Compound	Symmetry	Method	Average electron effective mass [m_e]
Na9Ca2Mn7F30	I-42m	ML-r2SCAN+U	8.5